Task: estimate the ML-r²SCAN result for crystalline Ru$_3$Pt on Al$_2$O$_3$ (remark: a learned potential made the glass; this method failed a lab check).
Answer: Φ$_m$,eff 5.09 eV

Task: estimate the ML-r2SCAN+rVV10, quasi-harmonic to first order result for BaHoCuTe$_3$ in Cmcm.
Answer: mean linear thermal expansion coefficient at room temperature from r2SCAN 15.3 ×10⁻⁶ K⁻¹

Q: What does ML-r2SCAN+rVV10 with HSE06 band edges give for Bi(0001) bonded to zinc blende-type BN(110)?
A: The barrier height Φ$_{Bn}$ is 2.21 eV.

Q: What does ML-r2SCAN with HSE06's shift give for amorphous Si-B-O-N (cation ratio Si:B = 53:47, N/(N+O) = 0.42) (remark: a learned potential made the glass; this method failed a lab check)?
A: The predicted band gap energy by the Tauc method is 5.17 eV.

Task: estimate the ML-r²SCAN result for TbMnFeO$_4$ in C2/m (remark: 4f levels left out).
Answer: predicted band-gap energy 0.56 eV

Q: What does an ML model of the study of adsorption in HSE06+D4 (starting from r2SCAN's structures) give for Pr$_2$Ni$_2$Sn$_6$GeC$_3$(001) in I$\bar{4}$m2?
A: The HSE06+D4 adsorption energy of oxygen is 0.52 eV.

Q: What does ML-r²SCAN give for a dilute Sb solute in Hf in P63/mmc?
A: The enthalpy of solution from the pure element is -0.86 eV.

Q: What does ML-r²SCAN give for YIr on Si(001), with segregated Sb?
A: The specific interface energy γ$_i$ is -0.05 J m-2.